Machine-learning estimates, not calculations

ML-estimated HSE predicts that the F_O–Sb_Al center in alpha-Al₂O₃ in No. 167 (remark: shallow levels aren't counted) has a (+/3+) thermodynamic transition level below the conduction band edge of 4.36 eV.
ML-estimated HSE gives the Ge_Si–Ni_Si center in 4H-SiC an E_bind (> 0 is attractive) for Fermi energy at mid-gap of -0.07 eV.
ML-predicted HSE gives the V_Si–Kᵢ center in diamond cubic Si an E_bind (> 0 is attractive) for V_Si⁻ + Kᵢ⁺ → (V_Si-Kᵢ)⁰ of 1.22 eV.
ML-predicted HSE predicts that B on Hf's site next to N on O's site in monoclinic HfO2 in P21/c (remark: shallow levels aren't counted) has a (3+/4+) thermodynamic transition level above the valence band edge of 0.94 eV.